Estimates from a network trained on simulations for possibly hypothetical materials (not first-principles results).

Q: What does ML-DFT (r2SCAN) give for MoIr3 on AlGaN2(10-10)?
A: The interfacial energy σ is 2.58 J/m2.

Task: estimate the ML-DD-r²SCANH with spin-orbit coupling result for ThMg2O4 (Imma).
Answer: estimated VBM–CBM gap 6.56 eV

Task: estimate the ML-DFT (r2SCAN) result for Sn and Mn on each other's sites in MnPd9Sn2 (P-1) (charge: 0).
Answer: ΔE for site exchange of a nearby atom pair 0.16 eV

Q: What does ML-DFT (r2SCAN) give for ThAuAl2 (010) (Cmcm)?
A: The r2SCAN-calculated oxygen adsorption energy ΔE_O is -2.29 eV.

Q: What does ML-r²SCAN+rVV10 give for Gd6SbAs5 (C2/m)?
A: The estimated VBM–CBM gap is 0.00 eV.

Q: What does ML-r²SCAN+rVV10 with HSE06 band edges give for a V(110) coating on LaAlO3(10−10)?
A: The electron injection barrier is 1.37 eV.

Q: What does ML-DFT (r2SCAN) give for Si4O11 (Pnma)?
A: The estimated VBM–CBM gap is 3.69 eV.

Q: What does ML-r²SCAN+rVV10 with HSE06 band edges give for a Hf(0001) coating on CaWO4(001)?
A: The electron injection barrier is 1.00 eV.

Task: estimate the ML model of the study of a defect (r²SCAN, against HSE06's band edges) result for an O vacancy in PbCrSeO6 (C2) (remark: further charges may be stable).
Answer: energy of formation of the defect with the Fermi energy at the gap centre, in the growth limit that favours it 1.17 eV

Q: What does ML-r²SCAN with HSE06 band edges give for MgB2 on c-BN(110) (remark: this method failed a lab check)?
A: The electron injection barrier is 2.59 eV.

Q: What does ML-DFT (r2SCAN) give for Y5Sn2Bi2 (012) (Pmmm)?
A: The γ_surf is 0.91 J/m2.

Task: estimate the ML model of a learned potential result for a-Ga9Ge13S21Se57.
Answer: density (d) 3.74 g/cc

Task: estimate the ML-HSE06 with spin–orbit coupling result for the In0.125Al0.875As0.875P0.125–In0.5625Al0.4375P heterointerface, coherently strained to (110)-oriented GaSb (remark: this method failed a lab check).
Answer: barrier height for electrons going from In0.125Al0.875As0.875P0.125 to In0.5625Al0.4375P -0.11 eV

Task: estimate the ML-DFT (r2SCAN) result for a W3Al/a-Al2O3 stack, interfacial oxygen 2 nm⁻² (remark: a learned potential made the glass; this method failed a lab check).
Answer: effective work function (EWF) 4.15 eV

Task: estimate the ML-hybrid DFT (HSE06) result for A-site-ordered perovskite Cu3Mn4ThO12.
Answer: estimated VBM–CBM gap 0.00 eV

Task: estimate the ML-DFT (r2SCAN) result for BaGa7Cu7Ag6 (P1).
Answer: formation enthalpy -0.08 eV/atom

Q: What does ML-DFT (r2SCAN) give for Ca3Mg3Ga16Pd6 (P4mm)?
A: The Drude plasma energy ħΩ_p is 4.49 eV.

Q: What does ML-r²SCAN+rVV10 give for a-Zr0.75Hf0.2Nb0.05O2.025 (remark: a learned potential made the glass)?
A: The mass per unit volume is 6.29 g/cc.

Task: estimate the ML-r²SCAN+rVV10 result for FeTeO3 (Pbca).
Answer: bulk modulus B_0 69 GPa

Q: What does ML-r²SCAN+rVV10 give for La5Mn3Ga2Si3IF (R3m)?
A: The formation enthalpy is -1.07 eV/atom.

Q: What does ML-r²SCAN+rVV10 give for a-Si0.59Ta0.24P0.17O2.205 (remark: a learned potential made the glass)?
A: The modulus of elasticity in tension is 66 GPa.

Q: What does ML-r²SCAN with hybrid band edges give for amorphous Sc0.6Nb0.4O1.9 on GaN (remark: a learned potential made the glass; this method failed a lab check)?
A: The electron barrier height is 1.19 eV.

Q: What does ML-DFT (r2SCAN) give for SrLaSn2Pt6 (R-3m)?
A: The Drude plasma energy ħΩ_p is 3.47 eV.

Q: What does ML-TASK give for Ba5W2N7 (P-1)?
A: The estimated VBM–CBM gap is 1.84 eV.